{"formula": "Bi2O4Ra (201) surface", "sg": "No. 12", "case": "from the bulk band edges", "xc": "ML-r2SCAN+rVV10", "E_vac − E_VBM [eV]": 4.86}
{"formula": "Cl10Cs4Zn3 (111) surface", "sg": "No. 64", "case": "from the bulk band edges", "xc": "ML-DFT (r2SCAN)", "E_vac − E_VBM [eV]": 6.75}
{"formula": "SeZn (100) surface", "sg": "No. 62", "case": "from the bulk band edges", "xc": "ML-r2SCAN+rVV10", "E_vac − E_VBM [eV]": 5.89}
{"formula": "Ca2O8Ti3 (100) surface", "sg": "No. 12", "case": "from the bulk band edges", "xc": "ML-DFT (r2SCAN)", "E_vac − E_VBM [eV]": 3.70}
{"formula": "Ag8O6Si (11-20) surface", "sg": "No. 185", "case": "from the bulk band edges", "xc": "ML-hybrid DFT (HSE06)", "E_vac − E_VBM [eV]": 5.89}
{"formula": "BeO7PbSi2Zn (001) surface", "sg": "No. 4", "case": "from the bulk band edges", "xc": "ML-DFT (r2SCAN)", "E_vac − E_VBM [eV]": 6.74}
{"formula": "AgO6Y3 (001) surface", "sg": "No. 2", "case": "from the bulk band edges", "xc": "ML-DFT (r2SCAN)", "E_vac − E_VBM [eV]": 6.01}
{"formula": "C6H12O4S (001) surface", "sg": "No. 4", "case": "from the bulk band edges", "xc": "ML-hybrid DFT (HSE06)", "E_vac − E_VBM [eV]": 6.56}
{"formula": "CaClO2Sb (010) surface", "sg": "No. 11", "case": "from the bulk band edges", "xc": "ML-hybrid DFT (HSE06)", "E_vac − E_VBM [eV]": 6.50}
{"formula": "F6GaGeTl (11-1) surface", "sg": "No. 5", "case": "from the bulk band edges", "xc": "ML-hybrid DFT (HSE06)", "E_vac − E_VBM [eV]": 7.55}
{"formula": "CCaO3 (01-11) surface", "sg": "No. 150", "case": "from the bulk band edges", "xc": "ML-hybrid DFT (HSE06)", "E_vac − E_VBM [eV]": 7.36}
{"formula": "CuMgAlTe3", "sg": "P222", "case": "(101) surface, from the bulk band edges", "xc": "ML-r2SCAN+rVV10", "E_vac − E_VBM [eV]": 5.10}
{"formula": "Fr2KIn3F12", "sg": "C2/c", "case": "(100) surface, from the bulk band edges", "xc": "ML-hybrid DFT (HSE06)", "E_vac − E_VBM [eV]": 8.58}
{"formula": "Bi3CuS5 (131) surface", "sg": "No. 12", "case": "from the bulk band edges", "xc": "ML-hybrid DFT (HSE06)", "E_vac − E_VBM [eV]": 4.98}
{"formula": "BBa2ClN2 (101) surface", "sg": "No. 62", "case": "from the bulk band edges", "xc": "ML-DFT (r2SCAN)", "E_vac − E_VBM [eV]": 3.16}
{"formula": "TaNbO5", "sg": "P4/n", "case": "(100) surface, from the bulk band edges", "xc": "ML-hybrid DFT (HSE06)", "E_vac − E_VBM [eV]": 8.71}
{"formula": "NaSi2N3", "sg": "Imm2", "case": "(013) surface, from the bulk band edges", "xc": "ML-hybrid DFT (HSE06)", "E_vac − E_VBM [eV]": 5.65}
{"formula": "O5Ta2 (13-1) surface", "sg": "No. 12", "case": "from the bulk band edges", "xc": "ML-hybrid DFT (HSE06)", "E_vac − E_VBM [eV]": 8.02}
{"formula": "Ca3Ge2As4", "sg": "P21/c", "case": "(100) surface, from the bulk band edges", "xc": "ML-DFT (r2SCAN)", "E_vac − E_VBM [eV]": 3.85}
{"formula": "sperrylite (As2Pt)", "case": "(100)-oriented surface, from the bulk band edges", "xc": "ML-hybrid DFT (HSE06)", "E_vac − E_VBM [eV]": 5.51}
{"formula": "H8Mg2N12O6 (010) surface", "sg": "No. 14", "case": "from the bulk band edges", "xc": "ML-r2SCAN+rVV10", "E_vac − E_VBM [eV]": 6.75}
{"formula": "Po4S3Sb6Te2 (001) surface", "sg": "No. 1", "case": "from the bulk band edges", "xc": "ML-r2SCAN+rVV10", "E_vac − E_VBM [eV]": 4.77}
{"formula": "Ba2Na2O6 (001) surface", "sg": "No. 12", "case": "from the bulk band edges", "xc": "ML-hybrid DFT (HSE06)", "E_vac − E_VBM [eV]": 3.97}
{"formula": "Au3ClLa4O4 (010) surface", "sg": "No. 38", "case": "from the bulk band edges", "xc": "ML-DFT (r2SCAN)", "E_vac − E_VBM [eV]": 4.12}